# Learned estimates of DFT results (not simulated directly)

tungsten(IV) sulfide (WS2) [#194], tungsten-site vanadium by ML-HSE06 (remark: further charges may be stable) => (0/-) charge transition level above the VBM 0.1 eV
nickel(IV) oxide (NiO2) [#164], nickel-site vanadium by ML-HSE06 (remark: further charges may be stable) => (0/-) charge transition level above the VBM 2.1 eV
SbAsS4 [#2], sulfur on the antimony site (S_Sb) by ML-r2SCAN+rVV10 with HSE06 band edges (remark: further charges may be stable) => (0/-) charge transition level above the VBM 0.8 eV
BaSrCu2S3 [#107], copper on the strontium site (Cu_Sr) by ML-HSE06 (remark: further charges may be stable) => (0/-) charge transition level above the VBM 0.1 eV
ScSb3Te6 [#166], tellurium-site nitrogen (N_Te) by ML-r2SCAN+rVV10 with HSE06 band edges (remark: further charges may be stable) => (0/-) charge transition level above the VBM 0.0 eV
BaSr4Sc2O8 [#139], scandium vacancy (V_Sc) by ML-r2SCAN with HSE06 band edges (remark: further charges may be stable) => (0/-) charge transition level above the VBM 1.2 eV
BaZnO2 [Cmcm], S on O's site by ML-r2SCAN with HSE06 band edges (remark: further charges may be stable) => (0/-) charge transition level above the VBM 4.1 eV
aluminium thiophosphate (AlPS4) [#112], sulfur-site fluorine (F_S) by ML-HSE06 (remark: further charges may be stable) => (0/-) charge transition level above the VBM 1.9 eV
CuMg2InS4 [#121], sulfur-site nitrogen (N_S) by ML-r2SCAN with HSE06 band edges (remark: further charges may be stable) => (0/-) charge transition level above the VBM 1.1 eV
Hg2CdHfS4 [I-42m], Hg on Cd's site by ML-DD-RSH-CAM (remark: further charges may be stable) => (0/-) charge transition level above the VBM 1.5 eV
BeSiSbP [#9], antimony-site carbon (C_Sb) by ML-DD-RSH-CAM (remark: further charges may be stable) => (0/-) charge transition level above the VBM 0.0 eV
NBiO4 [#13], bismuth on the nitrogen site (Bi_N) by ML-HSE06 (remark: further charges may be stable) => (0/-) charge transition level above the VBM 2.6 eV
NaMnB5O9 [#14], oxygen-site carbon (C_O) by ML-r2SCAN with HSE06 band edges (remark: further charges may be stable) => (0/-) charge transition level above the VBM 2.0 eV
ScSbSe3 [#160], antimony-site tin (Sn_Sb) by ML-r2SCAN+rVV10 with HSE06 band edges (remark: further charges may be stable) => (0/-) charge transition level above the VBM 0.0 eV
Ba2H3Br [P-3m1], N on H's site by ML-DD-RSH-CAM (remark: further charges may be stable) => (0/-) charge transition level above the VBM 3.3 eV
Cd3TeSe2 [#9], cadmium-site lithium (Li_Cd) by ML-DD-RSH-CAM (remark: further charges may be stable) => (0/-) charge transition level above the VBM 0.1 eV
TlCu4AsS4 [#4], copper on the arsenic site (Cu_As) by ML-HSE06 (remark: further charges may be stable) => (0/-) charge transition level above the VBM 0.5 eV
MgZnSe2 [#122], interstitial selenium (Se_i) by ML-r2SCAN+rVV10 with HSE06 band edges (remark: further charges may be stable) => (0/-) charge transition level above the VBM 2.6 eV
germanium oxide (GeO2) [#14], oxygen-site arsenic (As_O) by ML-r2SCAN (remark: further charges may be stable) => (0/-) charge transition level above the VBM 3.0 eV
Sr2BN2I [P21/m], Be on B's site by ML-HSE06 (remark: further charges may be stable) => (0/-) charge transition level above the VBM 1.1 eV
Zn4TeSe3 [P-43m], Li on Zn's site by ML-HSE06 (remark: further charges may be stable) => (0/-) charge transition level above the VBM 0.1 eV
AgGaS2 [Pmc21], Ga vacancy by ML-r2SCAN with HSE06 band edges (remark: further charges may be stable) => (0/-) charge transition level above the VBM 0.6 eV
Hf3ZrO8 [#121], zirconium-site niobium (Nb_Zr) by ML-HSE06 (remark: further charges may be stable) => (0/-) charge transition level above the VBM 4.4 eV
InAlSb2 [I-42d], Ni on In's site by ML-r2SCAN+rVV10 with HSE06 band edges (remark: further charges may be stable) => (0/-) charge transition level above the VBM 0.2 eV